Estimated by a model fitted to DFT

Task: estimate the ML-estimated HSE06 result for an interstitial Cu atom complexed with a vacancy on the O sublattice (Cu_{i}–V_{O}) in m-hafnium dioxide (remark: shallow levels aren't counted).
Answer: charge-state transition level (-2/-1) referenced to the VBM 5.39 eV